Surrogate-model predictions (not simulated directly).

ML-DFT (r2SCAN) run on ZnCa2N2 (space group R-3m) finished: static dielectric constant = 11.7
ML-r²SCAN+rVV10 run on two-layer CdAlCl4 (remark: this method failed a lab check) finished: separation energy per unit area = 0.165 J m-2
an ML model of the study of a defect (r²SCAN, against HSE06's band edges) run on strontium neodymium beryllium oxide (SrNd2BeO5) (space group Pna21), Ca-on-Nd substitution (CaNd) (remark: further charges may be stable) finished: E_f(defect) at EF = (EV + EC)/2 for the most favorable chemical potentials = -0.58 eV
ML-DFT (r2SCAN) run on ScCrNi4 (space group F-43m) finished: estimated Eg = 0.00 eV
an ML model of a learned potential run on amorphous As70Y30 oxynitride with 34% N finished: dens. = 4.59 g/cc
ML-DFT (r2SCAN) run on intermetallic ThFe2Al (space group Pmma) finished: E_form = -0.17 eV atom⁻¹
ML-DFT (r2SCAN) run on Sr2InSbO6 (space group C2221) finished: effective mass of holes = 2.21 m_e
ML-r²SCAN+rVV10 run on monolayer GaTe on Ag(110) finished: work of separation without relaxation = 0.64 J m-2
ML-DFT (r2SCAN) run on lithium molybdenum oxide (LiMoO2) (space group Pmmn) (remark: without LO-TO splitting) finished: highest phonon wavenumber at q = 0 (without LO–TO splitting) = 591 1/cm
ML-DFT (r2SCAN) run on Pt2MnSi (space group Fmmm) finished: E_form = -0.67 eV atom⁻¹
ML-hybrid DFT (HSE06) run on LiAg2F4 (space group Fddd) finished: estimated Eg = 0.05 eV
ML-DFT (r2SCAN) run on Se solute in Mo at 450 K finished: segregation free energy at grain boundaries (ΔF_seg) = -1.52 eV
ML-DFT (r2SCAN) run on Fe4Cu12Ge3PtF20 (space group R3m) finished: bulk elastic modulus = 58 GPa
ML-r²SCAN+rVV10 run on Au56Al44 amorphous alloy (2.986 g/cm3) (remark: a learned potential made the glass) finished: Young modulus = 146 GPa
ML-r²SCAN+U run on Ba6Hf2Be2VO14 (space group P-1) finished: estimated Eg = 1.41 eV
an ML model of a dielectric-dependent hybrid + SOC run on β-Al0.25In0.25Ga1.5O3/β-(InxGa1−x)2O3 (x = 0.25) heterojunction, pseudomorphic on β-Ga2O3(−201) (remark: this method failed a lab check) finished: valence band lineup (first layer measured from the second layer) = -0.21 eV